# Machine-learning estimates for known or invented materials (not first-principles results)

ML-r2SCAN gives Ag6TaNbSe8 in F-43m a non-SOC r2SCAN band gap of 1.6 eV.

ML-r2SCAN predicts that Sn2FeNbSe4 in P-6m2 has an optical reflectivity R at 550 nm of 44 %.